Surrogate-model predictions

{"compound": "wurtzite AlN", "space_group": "P63mc", "system": "Cr_i defect paired with Y at a site normally held by Al at nearest-neighbour distance", "method": "ML-estimated HSE06", "remark": "shallow levels aren't counted", "0/-1 ionization level above the VBM [eV]": 5.21}
{"compound": "alpha-Al2O3", "space_group": "R-3c", "system": "Cd substituting for Al next to Na in place of one Al atom", "method": "ML-predicted HSE06", "remark": "shallow levels aren't counted", "transition level above valence band (+1/0) [eV]": 0.61}
{"compound": "β-Si3N4", "space_group": "P63/m", "system": "Na substituting for Si adjacent to substitutional Sn on the Si site", "method": "ML-predicted HSE06", "binding energy of the +1 complex [eV]": 0.39}
{"compound": "hexagonal La2O3", "system": "substitutional Al on the La sublattice next to C substituting for La", "method": "ML-HSE06", "binding energy (positive if they attract) (Al_La(-1) + C_La(-5) → Al_La–C_La(-6)) [eV]": 0.16}
{"compound": "bulk hexagonal BN", "system": "Cu occupying one B site paired with S at a site normally held by N at nearest-neighbour distance", "method": "ML-predicted HSE06", "fixed-charge binding energy (q = +1) [eV]": 1.66}
{"compound": "monoclinic ZrO2", "system": "nearest-neighbour pair of Lu occupying one Zr site and W occupying one Zr site", "method": "ML-estimated HSE06", "remark": "shallow levels aren't counted", "transition level for 0/-1 relative to the VBM [eV]": 3.73}
{"compound": "B1 MgO", "system": "selenium on the oxygen site beside an In_Mg substitution", "method": "ML-estimated HSE06", "binding energy at E_F = mid-gap [eV]": 0.11}
{"compound": "SiGe, ordered as zinc blende (the real alloy is random)", "system": "O in interstitial configuration with charge -2", "method": "surrogate r2SCAN", "diffusion barrier [eV]": 1.63}
{"compound": "4H-SiC", "space_group": "P63mc", "system": "Si vacancy immediately neighbouring the Cl interstitial", "method": "ML-HSE06", "fixed-charge binding energy (q = -2) [eV]": 4.14}
{"compound": "ZrN", "space_group": "Fm-3m", "system": "Zr-site Ru with an adjacent Zr vacancy, rock-salt", "method": "estimated r2SCAN", "migration barrier [eV]": 3.88}
{"compound": "Ni", "system": "Sb_Ni with a neighbouring V_Ni, fcc", "method": "ML-predicted r2SCAN", "activation energy for migration [eV]": 1.32}
{"compound": "silicon", "system": "V_Si-C_i complex", "method": "estimated HSE06", "binding energy at E_F = the valence band's top [eV]": 2.93}
{"compound": "cubic O₃Y₂", "system": "Na in an interstitial position next to vanadium in an interstitial position", "method": "ML-estimated HSE", "remark": "shallow levels aren't counted", "transition level ε(3+/2+) measured from the VBM [eV]": 3.06}
{"compound": "orthorhombic Si2N2O", "system": "N on Si's site next to Ti on Si's site", "method": "ML-predicted HSE06", "remark": "shallow levels aren't counted", "(0/-1) level measured from the valence band maximum [eV]": 2.92}
{"compound": "2H-WS2", "system": "1NN complex of substitutional K on the W site with the Y_W substitutional defect", "method": "estimated HSE06", "charge-neutral pair binding energy [eV]": 1.77}
{"compound": "α-quartz GeO2", "space_group": "P3121", "system": "complex of a vacancy left by a missing Ge atom and Sr on the Ge sublattice at nearest-neighbour separation", "method": "ML-predicted HSE06", "energy lowering upon pairing, Sr_Ge(-1) + v_Ge(0) → Sr_Ge–v_Ge(-1) [eV]": 3.28}
{"compound": "C", "space_group": "Fd-3m", "system": "In on C's site next to interstitial F", "method": "estimated HSE06", "binding energy for In_C(-1) + F_i(-1) → In_C–F_i(-2) [eV]": -0.87}
{"compound": "InGaZnO4", "space_group": "P2/m", "system": "F_i interstitial beside an Al atom occupying an In site, an ordered alloy", "method": "ML-HSE06", "remark": "shallow levels aren't counted", "position of the +1/0 level above the VBM [eV]": 0.6}
{"compound": "bixbyite Sc2O3", "system": "nearest-neighbour configuration of a vacancy left by a missing Sc atom and the Mg_Sc substitutional defect", "method": "surrogate HSE06", "remark": "shallow levels aren't counted", "(0/-1) level measured from the valence band maximum [eV]": 1.48}
{"compound": "hafnon, HfSiO4", "system": "complex of Sr on the Hf site and a H_i interstitial", "method": "surrogate HSE06", "energy lowering upon pairing, Sr_Hf(0) + H_i(+1) → Sr_Hf–H_i(+1) [eV]": 0.54}
{"compound": "zircon, ZrSiO4", "system": "one H atom in an interstitial position in the first coordination shell of Sn occupying one Si site", "method": "ML-predicted HSE06", "pair binding energy for a Fermi level at the valence band's top [eV]": 0.14}
{"compound": "HfZrO4", "space_group": "Pc", "system": "Ag_Zr-La_Hf complex, an ordered alloy", "method": "surrogate HSE06", "binding energy of the neutral pair [eV]": 0.98}
{"compound": "bixbyite In2O3", "space_group": "No. 206", "system": "In-site B complexed with an interstitial vanadium atom", "method": "estimated HSE06 hybrid DFT", "remark": "shallow levels aren't counted", "transition level above valence band (+2/+1) [eV]": 2.32}
{"compound": "SiO2", "space_group": "P3221", "system": "N interstitial, q = +1, α-quartz", "method": "surrogate r2SCAN", "migration enthalpy [eV]": 1.58}
{"compound": "wurtzite GaN", "system": "Ta substituting Ga and migrating via a Ga vacancy in charge state -3", "method": "estimated r2SCAN", "migration enthalpy [eV]": 2.61}
{"compound": "ZnSe", "system": "interstitial Ge carrying total charge 0, zinc-blende", "method": "ML-r2SCAN", "kinetic barrier to long-range diffusion [eV]": 0.62}
{"compound": "BeO", "space_group": "P63mc", "system": "vanadium migration by the interstitial mechanism, wurtzite, charge +3", "method": "ML-hybrid DFT (HSE06)", "migration barrier [eV]": 1.79}
{"compound": "zinc-blende GaP", "system": "Be in interstitial configuration with charge +2", "method": "ML-estimated HSE06", "migration barrier [eV]": 0.8}
{"compound": "orthorhombic YF3", "system": "interstitial N [+3]", "method": "ML-r2SCAN", "migration enthalpy [eV]": 0.99}
{"compound": "rhombohedral LaAlO3", "system": "Li on Al's site next to Mg on Al's site", "method": "ML-predicted HSE06", "charge-conserving binding energy for Li_Al(-1) + Mg_Al(-1) → Li_Al–Mg_Al(-2) [eV]": -0.02}
{"compound": "zinc-blende InP", "system": "Hf at a site normally held by In immediately neighbouring substitutional P on the In site", "method": "estimated HSE06", "binding energy (positive if they attract) (Hf_In(+1) + P_In(0) → Hf_In–P_In(+1)) [eV]": 0.27}
{"compound": "monoclinic HfO2", "system": "N_i interstitial beside indium replacing a hafnium atom", "method": "estimated HSE06", "remark": "shallow levels aren't counted", "0/-2 charge-state transition energy above the VBM [eV]": 2.89}